A fitted model's guesses (not simulated directly).

formula  method  remark  n-type Schottky barrier [eV]
VNi2/SiGe(001) metal-semiconductor junction  ML-r²SCAN with HSE06 band edges  this method failed a lab check  0.69
TaB/InP(110) metal-semiconductor junction  ML-r²SCAN with HSE06 band edges  this method failed a lab check  0.33
Nb5Si3 on GaAs(110)  ML-r²SCAN with HSE06 band edges  this method failed a lab check  0.51
NiP3/GaN(0001) metal-semiconductor junction  ML-r²SCAN with HSE06 band edges  this method failed a lab check  0.59
Mo3Os on 6H-SiC(000-1)  ML-r²SCAN with HSE06 band edges  this method failed a lab check  1.06
YGa6/SiGe(110) metal-semiconductor junction  ML-r²SCAN with HSE06 band edges  this method failed a lab check  0.66
V2Ga5/Ge(001) metal-semiconductor junction  ML-r²SCAN with HSE06 band edges  this method failed a lab check  0.60
ScRh3/Si(001) metal-semiconductor junction, with W segregated at the interface  ML-r²SCAN with HSE06 band edges  this method failed a lab check  0.52
BePd/CdS(0001) metal-semiconductor junction  ML-r²SCAN with HSE06 band edges  this method failed a lab check  0.11
NiAs/GaN(10-10) metal-semiconductor junction  ML-r²SCAN with HSE06 band edges  this method failed a lab check  1.11
PtBi2/4H-SiC(000-1) metal-semiconductor junction  ML-r²SCAN with HSE06 band edges  this method failed a lab check  1.28
Au5Sn/AlGaSb2(001) metal-semiconductor junction  ML-r²SCAN with HSE06 band edges  this method failed a lab check  0.55
Ti5Te4/α-Ga2O3(0001) metal-semiconductor junction  ML-r²SCAN with HSE06 band edges  this method failed a lab check  0.16
Mo3Ga on AlGaAs2(110)  ML-r²SCAN with HSE06 band edges  this method failed a lab check  0.77
V3B2/In2AsP(001) metal-semiconductor junction  ML-r²SCAN with HSE06 band edges  this method failed a lab check  0.00
ScRu on Si(001)  ML-r²SCAN with HSE06 band edges  this method failed a lab check  0.24
Mo5Si3/ZnO(0001) metal-semiconductor junction  ML-r²SCAN with HSE06 band edges  this method failed a lab check  -0.46
ErH2/Si(111) metal-semiconductor junction, with Au segregated at the interface  ML-r²SCAN with HSE06 band edges  this method failed a lab check; 4f levels left out  0.30
Sc5Sn3/Si(110) metal-semiconductor junction, with As segregated at the interface  ML-r²SCAN with HSE06 band edges  this method failed a lab check  0.22
TiPt3 on CdSe(000-1)  ML-r²SCAN with HSE06 band edges  this method failed a lab check  0.33
HfSi2/O-terminated diamond(001) metal-semiconductor junction  ML-r²SCAN with HSE06 band edges  this method failed a lab check  2.96
TiAl/N-terminated diamond(001) metal-semiconductor junction  ML-r²SCAN with HSE06 band edges  this method failed a lab check  3.43
TiPt3/AlN(0001) metal-semiconductor junction  ML-r²SCAN with HSE06 band edges  this method failed a lab check  3.29
NbRh3/CdSe(10-10) metal-semiconductor junction  ML-r²SCAN with HSE06 band edges  this method failed a lab check  -0.08